Predictions of a model fitted to DFT for real and hypothetical materials.

1. amorphous Ge17As8Si49Se26: ML-r2SCAN+D3 (remark: a learned potential made the glass) energy of formation per atom -0.17 eV/atom
2. amorphous Ga25Ge20Se31S24: ML-r2SCAN+D3 (remark: a learned potential made the glass) energy of formation per atom -0.43 eV/atom